Machine-learning estimates, not calculations

## SiC, Co_int, q = +2, 4H
estimated r2SCAN results
diffusion barrier: 2.35 eV